| Compound | Space group | Method | Bulk modulus B0 [GPa] |
|---|---|---|---|
| YRhAl | Pm | ML-DFT-r2SCAN | 107 |